Estimates, from a fitted model

Columns: ML-estimated band gap [eV]; ML-estimated modulus of rigidity [GPa]
CsCo2BO3F2 is 3.66 21.9
Sc0.9Fe0.1CuCa0.01O2 is 3.29 48.8
CaNb2O5.92H0.08 is 3.81 62
Na2CdSnSe4 is 2.08 10.6
CuIn2Se4 is 0.98 18.1
Mn(BiO3)2 is 1.26 53
KSe0.56Te1.44 is 1.21 8.0
Cs2Sn3(InS5)2 is 2.54 13.0